Learned estimates of DFT results for materials that may not exist:

Crystal  Symmetry  Method  Charge-current spin polarization Pj [%]
WMn₅Co₂  R3̄m  ML-DFT-r2SCAN  17
Sc₅Co₂Te  I4/mcm  ML-DFT-r2SCAN  10
Ba₆RhRu  R3̄  ML-DFT-r2SCAN  -4
CuMg₁₄VO₁₆  Pmmm  ML-r²SCAN+U  68
Au₃Ni(PO₄)₂  Cmmm  ML-r²SCAN+U  16
Cu₆IrGe  I4̄3m  ML-DFT-r2SCAN  18
Hf4Sc16Ni5Ag15  Pmn21  ML-DFT-r2SCAN  -4
ZrCoRhAl  P3̄m1  ML-DFT-r2SCAN  23
FeRh₂As  Immm  ML-DFT-r2SCAN  34
YMn₃Ni₇Rh  R3m  ML-DFT-r2SCAN  44
Mo₂NbLa₃  P2₁/m  ML-r²SCAN+rVV10  4
BaIn₄Si₂SnIr₂  I4/mmm  ML-DFT-r2SCAN  13
IrPt₁₀Au  C2/m  ML-DFT-r2SCAN  4
SrLa₈Co₄AsW₄  Amm2  ML-DFT-r2SCAN  6
C16H12FeO6S4  P21/c  ML-r²SCAN+rVV10  -65
Mn₃Nb₆SiGe₁₂Cl₃  R3̄m  ML-DFT-r2SCAN  -5
Cr3CoNiIr5Rh4  R32  ML-DFT-r2SCAN  6
Zr₆InCuSn  P6̄2m  ML-DFT-r2SCAN  13
HfTi₂Cu₄Mo₂  F4̄3m  ML-DFT-r2SCAN  -4
Nb3Ni2Si  Fd-3m  ML-DFT-r2SCAN  7
La3Ir  Pnma  ML-DFT-r2SCAN  3
Cr₆Fe₁₆B₇  Pm3̄m  ML-DFT-r2SCAN  13
La₆Mn₂VSn₆Pt₁₂  P6̄2m  ML-DFT-r2SCAN  0
InBa3Ru2  P4/mmm  ML-DFT-r2SCAN  2